## Ce3O9PtZr (Fmmm)
ML-DFT-r2SCAN results
hole mass: 2.9 m_e